formula & functional & remark & result \\
\hline
amorphous Ni82Si18 oxide & ML-DFT-HSE06 & a learned potential made the glass & estimated gap with tail states 4.22 eV \\
amorphous Ga$_{20}$Al$_{15}$Te$_{18}$Se$_{47}$ (at.%) & ML-DFT-HSE06 & a learned potential made the glass & estimated gap without tail states 2.22 eV \\
amorphous Ge$_{9}$As$_{13}$Se$_{59}$S$_{19}$ (at.%) & ML-r²SCAN+D3 & a learned potential made the glass & estimated gap without tail states 1.82 eV \\
amorphous Ga$_{5}$Ge$_{7}$Se$_{88}$ (at.%) & ML-DFT-HSE06 & a learned potential made the glass & estimated gap without tail states 2.12 eV \\
amorphous As$_{24}$S$_{76}$ (at.%) & ML-r²SCAN+D3 & a learned potential made the glass & estimated gap without tail states 2.19 eV \\
amorphous Si50Ti30Y20 oxide & ML-DFT-HSE06 & a learned potential made the glass & estimated gap with tail states 4.59 eV \\
amorphous (TiO$_{2}$)$_{0.832}$(La$_{2}$O$_{3}$)$_{0.053}$(SiO$_{2}$)$_{0.116}$ & ML-DFT-r2SCAN & a learned potential made the glass & estimated gap with tail states 2.90 eV \\
amorphous (SiO$_{2}$)$_{0.795}$(Y$_{2}$O$_{3}$)$_{0.139}$(Ta$_{2}$O$_{5}$)$_{0.066}$ & ML-DFT-r2SCAN & a learned potential made the glass & estimated gap with tail states 4.26 eV \\